Estimated by a model fitted to DFT

formula & symmetry & system & theory & binding energy (positive if they attract) (Li_Hf(+1) + Lu_Hf(+1) → Li_Hf–Lu_Hf(+2)) [eV] \\
\hline
monoclinic HfO2 & P21/c & Li-on-Hf substitution as a nearest neighbour of Lu occupying one Hf site & ML-predicted HSE06 & 0.83 \\